{"formula": "Ba6Ga5N", "sg": "No. 167", "case": "point defect V_Ba×, barium-rich environment", "xc": "ML-r2SCAN", "energy of formation [eV]": 1.56}
{"formula": "BaCu4Fe3", "sg": "No. 123", "case": "(113)-oriented surface", "xc": "ML-PBEsol", "electron work function [eV]": 3.32}
{"formula": "film of CrPd on a-HfO2", "xc": "ML-r2SCAN", "remark": "a learned potential made the glass; this method failed a lab check", "EWF [eV]": 4.29}
{"formula": "P-4m2 InGaAs2(100) [zincblende (110)] on P63mc ZnS(10-10) [4H polytype]", "xc": "ML-r²SCAN+rVV10 with HSE06 band edges", "VBO (InGaAs2 relative to ZnS) [eV]": 1.46}
{"formula": "NaAu2Mg3", "sg": "P3m1", "xc": "ML-r2SCAN", "bulk modulus B [GPa]": 48.4}
{"formula": "Fe2Co5NiPt4", "sg": "No. 46", "xc": "ML-r2SCAN", "bulk modulus B [GPa]": 214}
{"formula": "non-crystalline Sb24Te47Se29", "xc": "ML-r²SCAN with HSE06's shift", "remark": "a learned potential made the glass; this method failed a lab check", "predicted band gap energy by the Tauc method [eV]": 0.69}
{"formula": "interface of InSb0.3125P0.6875 with In0.5625Ga0.4375As0.125Sb0.875 grown on InP(001)", "xc": "ML-HSE06 with spin–orbit coupling", "remark": "this method failed a lab check", "VBO (InP0.6875Sb0.3125 relative to In0.5625Ga0.4375As0.125Sb0.875) [eV]": -0.63}
{"formula": "GaAlF6", "sg": "R-3", "case": "at 300 K", "xc": "ML-r2SCAN", "isotopically pure lattice thermal conductivity [W m-1 K-1]": 12.2}
{"formula": "Al2Sn(BO3)2F2", "sg": "No. 141", "case": "point defect Sb_Sn, optimal growth conditions for forming the defect", "xc": "ML-r²SCAN with HSE06 band edges", "remark": "further charges may be stable", "midgap formation energy [eV]": 1.31}
{"formula": "In2GaSe", "sg": "Cmcm", "xc": "ML-r2SCAN", "predicted Eg [eV]": 0.00}
{"formula": "Na2Cd3TeP4", "sg": "No. 8", "xc": "ML-HSE06", "predicted Eg [eV]": 1.06}
{"formula": "interface of Zn0.75Cd0.25Se0.4375Te0.5625 with Al0.8125Ga0.1875As0.1875P0.8125 grown on InP(001)", "xc": "ML-HSE06 with spin–orbit coupling", "remark": "this method failed a lab check", "CBO (Al0.8125Ga0.1875As0.1875P0.8125 relative to Zn0.75Cd0.25Se0.4375Te0.5625) [eV]": -0.29}
{"formula": "Fd-3m Ti2C(100) on P-62m CaAgAs(10-10)", "xc": "ML-r²SCAN+rVV10 with HSE06 band edges", "remark": "this method failed a lab check", "n-type Schottky barrier height [eV]": -0.06}
{"formula": "interface of Pb0.5Ca0.5HfO3 with KTaO3 grown on LaSc0.25In0.75O3(001)", "xc": "an ML model of a dielectric-dependent hybrid with spin–orbit coupling", "remark": "this method failed a lab check", "CBO (KTaO3 relative to Ca0.5Pb0.5HfO3) [eV]": -1.76}
{"formula": "interface of InP0.5As0.5 with Hg0.1875Cd0.8125S0.8125Te0.1875 grown on InP(001)", "xc": "ML-HSE06 with spin–orbit coupling", "remark": "this method failed a lab check", "VBO (InAs0.5P0.5 relative to Hg0.1875Cd0.8125S0.8125Te0.1875) [eV]": 0.52}